Rough figures, taken from calculations and perturbed at random

Formula, Space group, System, Theory, Remark, Result
Al2O3, C2/m, "Ge migration by the interstitial mechanism, θ-phase, charge +4", approximate r2SCAN, "In r2SCAN a form with the displaced host atom further from the guest, or the host further rearranged, lies up to 0.2 eV below the lowest compact form", kinetic barrier to long-range diffusion (along [0 1 0]) 1.93 eV
HfO2, -, "Si_int(+4), monoclinic", approximate HSE06, -, migration energy (within the (1 0 0) plane) 2.68 eV
Si2N2O, -, "As interstitial with charge +1, orthorhombic", approximate r2SCAN, "At the highest saddle the closed shell isn't the lowest electronic state; If the spin changes on the way, to 2 unpaired electrons, the barrier in r2SCAN could be as low as 0.53 eV; If the spin changes on the way, to 2 unpaired electrons, the barrier in HSE06 could be as low as 0.58 eV", long-range migration barrier (along [0 0 1]) 0.95 eV
Si3N4, P63/m, "Sb interstitial in charge state +1, β-phase", approximate r2SCAN, -, migration enthalpy (along [0 0 1]) 0.16 eV
LiTaO3, R3c, "palladium migration by the interstitial mechanism, rhombohedral, charge +2, unpaired electrons: 2", approximate r2SCAN, "If the spin changes on the way, to 0 unpaired electrons, the barrier in r2SCAN could be as low as 1.75 eV; If the spin changes on the way, to 0 unpaired electrons, the barrier in HSE06 could be as low as 1.71 eV", migration energy (in all three dimensions) 2.55 eV
CaF2, -, "Sb on interstitial sites carrying total charge -1, fluorite-type", approximate HSE06, "The lowest form's or the saddle's largest moves, in the smaller cell and then in HSE06, add up to over 0.8 Å, so HSE06's value is less sure", migration energy (in all three dimensions) 0.76 eV
La2O3, -, "-1 state of Au_i, hexagonal", approximate r2SCAN, "In r2SCAN a form with the displaced host atom further from the guest, or the host further rearranged, lies up to 0.2 eV below the lowest compact form", activation energy for migration (within the (0 0 1) plane) 1.22 eV
AlAs, F-43m, "migration of interstitial Cl, zinc-blende, charge -1", approximate r2SCAN, "r2SCAN's barrier changed by -0.40 eV from the smaller supercell to the larger, so it may not be converged in the cell's size", energy barrier for diffusion (excluding formation) (in all three dimensions) 1.43 eV
"Hf0.5Zr0.5O2 in hafnia's polar orthorhombic form, with Hf and Zr in alternate (001) planes", -, interstitially diffusing Pd in the +2 charge state, approximate HSE06, -, kinetic barrier to long-range diffusion (along [1 0 0]) 1.78 eV
3C-SiC, -, "mobile interstitial Pd in charge state +1, unpaired electrons: 1", approximate r2SCAN, -, migration barrier (in all three dimensions) 1.35 eV
ZnO, P63mc, "Br_i^-1, wurtzite", approximate r2SCAN, -, hopping barrier for long-range diffusion (in all three dimensions) 0.59 eV
tetragonal SrTiO3, -, diffusing Ni interstitials with charge +2, approximate HSE06, "At the highest saddle the closed shell isn't the lowest electronic state; If the spin changes on the way, to 2 unpaired electrons, the barrier in r2SCAN could be as low as 1.77 eV; If the spin changes on the way, to 2 unpaired electrons, the barrier in HSE06 could be as low as 1.78 eV", migration barrier (in all three dimensions) 3.55 eV
TiN, -, "N-site S with an adjacent N vacancy, rock-salt", approximate r2SCAN, -, migration barrier (in all three dimensions) 4.03 eV
SiGe, F-43m, "Ag migration by the interstitial mechanism, ordered zinc-blende, charge +1", approximate r2SCAN, -, migration enthalpy (in all three dimensions) 0.42 eV
zinc-blende ZnS, -, interstitial Al in the +3 charge state, approximate r2SCAN, "In r2SCAN a form with the displaced host atom further from the guest, or the host further rearranged, lies up to 0.3 eV below the lowest compact form", diffusion barrier (in all three dimensions) 1.41 eV
bixbyite Y2O3, -, Au on interstitial sites in the -1 charge state, approximate r2SCAN, -, migration barrier (in all three dimensions) 1.81 eV